Estimates for ideal, clean interfaces

Formula  Method  Remark  Work per unit area to separate the interface into two free surfaces [J/m^2]
tetragonal Ba2CaWO6 (110) on tetragonal ZnGa2Te4 (001)  surrogate r2SCAN+rVV10  -  1.14
hexagonal CrSb (10-10) on orthorhombic PdSe2 (001)  surrogate r2SCAN+rVV10  this method failed a lab check: work of separation  0.74